Estimated by a model fitted to DFT

According to surrogate HSE06, the Fe_Hf substitutional defect directly beside Fe at an interstitial site in monoclinic HfO2 in P21/c has a binding energy for Fe_Hf(-1) + Fe_i(+1) → Fe_Hf–Fe_i(0) of 1.15 eV.